Sn₂₀TiCa₆Ba₂Ge₃ [P4/mmm] | ML-r2SCAN | B0 44.8 GPa
tetragonal Ni₁₂P₅ | ML-r2SCAN | predicted Eg 0.00 eV